ML-HSE06 hybrid DFT gives ordered AuAlSe0.5S1.5 (C2) a predicted band gap of 2.7 eV.
ML-HSE06 hybrid DFT gives ORbTl (C2/m) a predicted band gap of 2.1 eV.
ML-HSE06 hybrid DFT predicts that BaCaSb2Sr (Cmc21) has a predicted band gap of 1.2 eV.
ML-HSE06 hybrid DFT gives BiCr2S14ScY6 (R3) a predicted band gap of 1.5 eV.
ML-HSE06 with spin-orbit coupling gives La3OSn (C2/m) a predicted band gap of 0.0 eV.
ML-HSE06 hybrid DFT predicts that Tl2ZnBr4 (P21/m) has a predicted band gap of 4.0 eV.
ML-HSE06 hybrid DFT predicts that KAlH4P4O14 (P-1) has a predicted band gap of 7.7 eV.
ML-DD-RSH-CAM with spin-orbit coupling predicts that AsCe3S3 (P213) has a predicted band gap of 2.0 eV.
ML-HSE06 hybrid DFT predicts that Ba2O6SrTl2 (I4/mmm) has a predicted band gap of 1.0 eV.
ML-GW (G0W0@r2SCAN) predicts that ordered BaSnMo0.125W0.875O6 (P312) has a predicted band gap of 4.6 eV.
ML-HSE06 hybrid DFT predicts that C4HCl2NO2 (P21/c) has a predicted band gap of 3.3 eV.
ML-HSE06 hybrid DFT predicts that Cl7PTl2 (Fm-3m) has a predicted band gap of 2.5 eV.
ML-HSE06 hybrid DFT predicts that LiTbP4O12 (lithium terbium tetraphosphate) (C2/c) (remark: 4f levels left out) has a predicted band gap of 8.0 eV.
ML-HSE06 hybrid DFT predicts that ordered Ge0.8Si0.2 (P41212) has a predicted band gap of 1.1 eV.
ML-HSE06 hybrid DFT predicts that Cd3Ru2O9 (P-1) has a predicted band gap of 1.7 eV.
ML-HSE06 hybrid DFT gives LiO4RbW (I-4) a predicted band gap of 6.6 eV.